A fitted model's guesses for known or invented materials.

formula & symmetry & method & centre of the most intense infrared absorption band [1/cm] \\
\hline
SnY$_{2}$Te$_{4}$ & R-3m & ML-r2SCAN+rVV10 and r2SCAN & 113 \\
Zr(TeO$_{3}$)$_{2}$ & P2$_{1}$/c & ML-r2SCAN & 643 \\
Cr$_{2}$(PO$_{4}$)Br & P2$_{1}$/c & ML-r2SCAN+U and HSE06 & 1067 \\
TaNbK$_{2}$O$_{6}$ & R3 & ML-r2SCAN+U and HSE06 & 506 \\
Sr$_{5}$MgS$_{6}$ & C2/m & ML-r2SCAN+rVV10 and r2SCAN & 179 \\
HClO$_{3}$ & P2$_{1}$2$_{1}$2$_{1}$ & ML-r2SCAN+rVV10 and r2SCAN & 2774 \\
CaFe$_{2}$F$_{6}$ & P4$_{2}$/mnm & ML-r2SCAN+U and HSE06 & 390 \\
SrCaTi$_{2}$O$_{6}$ & R3 & ML-r2SCAN & 206 \\
Sr3YMn2W2O12 & P1 & ML-r2SCAN+U and HSE06 & 425 \\
SrAl$_{2}$Cl$_{8}$ & P2/c & ML-r2SCAN+rVV10 and HSE06 & 493 \\
Sr$_{2}$Fe$_{2}$SbAsO$_{9}$ & C2/m & ML-r2SCAN+U and HSE06 & 531 \\
LaCuSnS$_{3}$ & P2$_{1}$/m & ML-r2SCAN & 160 \\
Be$_{5}$H$_{2}$Se$_{4}$ & I-4 & ML-r2SCAN+rVV10 and r2SCAN & 1135 \\
Cu$_{2}$HgSiTe$_{3}$S & Cm & ML-r2SCAN & 428 \\
CsGaH$_{3}$ & P-1 & ML-r2SCAN & 1105 \\
thortveitite-type Cd$_{2}$V$_{2}$O$_{7}$ & - & ML-r2SCAN & 752 \\